A fitted model's guesses for materials that may not exist (not first-principles results)

ML-r2SCAN+rVV10 with HSE06 band edges predicts that tetragonal Ga2AsP(100) [zincblende (110)] with a fcc Cu(111) overlayer (remark: this method failed a lab check) has a Schottky barrier height for electrons of 0.97 eV.
ML-r2SCAN+rVV10 with HSE06 band edges predicts that P4/nmm HfSiS(001) on Aem2 Bi2TeO5(100) (remark: this method failed a lab check) has a Schottky barrier height for electrons of 0.98 eV.
ML-r2SCAN+rVV10 with HSE06 band edges gives monoclinic AlNbO4(001) with a tetragonal TiGa3(001) overlayer (remark: this method failed a lab check) a Schottky barrier height for electrons of 0.61 eV.
ML-r2SCAN+rVV10 with HSE06 band edges predicts that cubic Xe(110) with a C15 NdPt2(100) overlayer (remark: this method failed a lab check; 4f levels left out) has a Schottky barrier height for electrons of 2.23 eV.
ML-r2SCAN+rVV10 with HSE06 band edges predicts that hexagonal SrCuAs(10-10) with a monoclinic Ni3Sn4(100) overlayer (remark: this method failed a lab check) has a Schottky barrier height for electrons of 0.65 eV.
ML-r2SCAN+rVV10 with HSE06 band edges predicts that Fddd TiSi2(111) on I-43m Li3NbO4(100) (remark: this method failed a lab check) has a Schottky barrier height for electrons of 1.34 eV.
ML-r2SCAN+rVV10 with HSE06 band edges predicts that pyroxene-type BiGaO3(010) with an α-Ti2Se(010) overlayer (remark: this method failed a lab check) has a Schottky barrier height for electrons of 0.39 eV.
ML-r2SCAN+rVV10 with HSE06 band edges predicts that cubic ZrO2(111) with a tetragonal Nb4N5(100) overlayer (remark: this method failed a lab check) has a Schottky barrier height for electrons of 0.89 eV.
ML-r2SCAN+rVV10 with HSE06 band edges gives orthorhombic FeP2(101) with an orthorhombic PtGe(001) overlayer (remark: this method failed a lab check) a Schottky barrier height for electrons of 0.77 eV.
ML-r2SCAN+rVV10 with HSE06 band edges gives trigonal Te(10-10) with a cubic Fe(110) overlayer (remark: this method failed a lab check) a Schottky barrier height for electrons of 0.32 eV.
ML-r2SCAN+rVV10 with HSE06 band edges gives rhombohedral Al2O3(0001) with a B2 TbMg(110) overlayer (remark: this method failed a lab check; 4f levels left out) a Schottky barrier height for electrons of 3.18 eV.
ML-r2SCAN+rVV10 with HSE06 band edges gives half-Heusler TaRuSb(110) with a fcc Au(111) overlayer, lattice match 2 (remark: this method failed a lab check) a Schottky barrier height for electrons of 0.64 eV.
ML-r2SCAN+rVV10 with HSE06 band edges predicts that tetragonal CuBSe2(101) with a hexagonal NbN(10-10) overlayer (remark: this method failed a lab check) has a Schottky barrier height for electrons of 2.01 eV.
ML-r2SCAN+rVV10 with HSE06 band edges gives orthorhombic Rb2S5(001) with a trigonal Ta2C(01-11) overlayer (remark: this method failed a lab check) a Schottky barrier height for electrons of 1.62 eV.
ML-r2SCAN+rVV10 with HSE06 band edges predicts that P-6m2 LiPd(0001) on Pnma CaTiO3(010) (remark: this method failed a lab check) has a Schottky barrier height for electrons of 0.18 eV.
ML-r2SCAN+rVV10 with HSE06 band edges predicts that tetragonal Ba2HfS4(001) with a hexagonal Ta4AlC3(0001) overlayer (remark: this method failed a lab check) has a Schottky barrier height for electrons of -1.00 eV.
ML-r2SCAN+rVV10 with HSE06 band edges gives cubic InP(110) with a cubic YSb(100) overlayer (remark: this method failed a lab check) a Schottky barrier height for electrons of 0.40 eV.
ML-r2SCAN+rVV10 with HSE06 band edges gives orthorhombic BaGeO3(001) with a hexagonal TiB2(0001) overlayer (remark: this method failed a lab check) a Schottky barrier height for electrons of 0.32 eV.
ML-r2SCAN+rVV10 with HSE06 band edges gives P63/mmc AuSn(0001) on R-3m KNdTe2(0001) (remark: this method failed a lab check; 4f levels left out) a Schottky barrier height for electrons of 1.40 eV.
ML-r2SCAN+rVV10 with HSE06 band edges predicts that wurtz-stannite AgCd2GaS4(100) with a fcc Au(111) overlayer (remark: this method failed a lab check) has a Schottky barrier height for electrons of 0.91 eV.
ML-r2SCAN+rVV10 with HSE06 band edges predicts that chalcopyrite MgGeAs2(101) with a fcc Al(100) overlayer (remark: this method failed a lab check) has a Schottky barrier height for electrons of 0.80 eV.
ML-r2SCAN+rVV10 with HSE06 band edges predicts that orthorhombic Rb2S3(010) with a hexagonal Ti(0001) overlayer (remark: this method failed a lab check) has a Schottky barrier height for electrons of 0.73 eV.
ML-r2SCAN+rVV10 with HSE06 band edges gives orthorhombic AlGaN2(110) [wurtzite (10-10)] with a bcc K(110) overlayer, lattice match 2 (remark: this method failed a lab check) a Schottky barrier height for electrons of 1.42 eV.
ML-r2SCAN+rVV10 with HSE06 band edges predicts that tetragonal CaHCl(001) with a fcc Ag(110) overlayer (remark: this method failed a lab check) has a Schottky barrier height for electrons of 1.41 eV.